Neural-network predictions for known or invented materials (not first-principles results).

- SrAu2Ge (space group Pmmm): ML-r2SCAN root-mean-square Fermi velocity 7.2 ×10⁵ m/s
- orthorhombic NiRu3 (space group Pmmn): ML-r2SCAN root-mean-square Fermi velocity 3.0 ×10⁵ m/s
- orthorhombic Zr2Nb5Ru (space group Pbam): ML-r2SCAN root-mean-square Fermi velocity 3.9 ×10⁵ m/s
- tetragonal Ba4BiP2 (space group I-42d): ML-r2SCAN+rVV10 root-mean-square Fermi velocity 1.6 ×10⁵ m/s
- InNi2Pt3Au3 (space group Pmma): ML-r2SCAN root-mean-square Fermi velocity 4.1 ×10⁵ m/s
- cubic Zn6Co9Si5Sn3Pd8 (space group Fm-3m): ML-r2SCAN root-mean-square Fermi velocity 4.0 ×10⁵ m/s
- orthorhombic CaMgAgZn2 (space group Imm2): ML-r2SCAN root-mean-square Fermi velocity 8 ×10⁵ m/s
- orthorhombic CaMnGe2 (space group Immm): ML-r2SCAN root-mean-square Fermi velocity 3.4 ×10⁵ m/s